# ML estimates for real and hypothetical materials (not calculations)

## β-Ga1.75In0.25O3/β-Ga0.5Al1.5O3 heterojunction, pseudomorphic on β-AlGaO3(−201)
an ML model of a dielectric-dependent hybrid+SOC results
remark: this method failed a lab check
CBO (β-Al1.5Ga0.5O3 − β-In0.25Ga1.75O3): 1.39 eV

## Rb3CaMn2Cl9 (space group P-3m1)
ML-r2SCAN+rVV10 results
estimated energy gap: 3.97 eV

## SrBr2·2H2O (space group C2/c)
ML-DFT (r2SCAN) results
remark: without LO-TO splitting
highest phonon wavenumber at q = 0 (without LO–TO splitting): 3708 cm^-1

## Ca3Zn7SO13 (space group Cmcm)
ML-DFT (r2SCAN) results
r2SCAN electronic dielectric constant: 3.60